Surrogate-model predictions

At the ML-estimated hybrid DFT (HSE06) level, the Sc–Cr complex (Sc_Ga–Cr_i) in monoclinic gallia shows a pairing energy (positive means attraction) for neutral pair from neutral constituents of 0.18 eV.
According to ML-hybrid DFT (HSE06), the Zr–F complex (Zr_Hf–F_i) in polar orthorhombic hafnium dioxide (#29) has a pairing energy (positive means attraction) for (Zr_Hf-F_i)^-1 from Zr_Hf^0 + F_i^-1 of 0.07 eV.
At the ML-estimated hybrid DFT (HSE06) level, In on Zr's site next to La on Zr's site in monoclinic ZrO2 (P21/c) shows a pairing energy (positive means attraction) for neutral pair from neutral constituents of 1.27 eV.
At the ML-hybrid DFT (HSE06) level, Hf on Ga's site next to a vacancy of N in wurtzite GaN (P63mc) shows a pairing energy (positive means attraction) for (Hf_Ga-V_N)^+2 from Hf_Ga^+1 + V_N^+1 of -0.57 eV.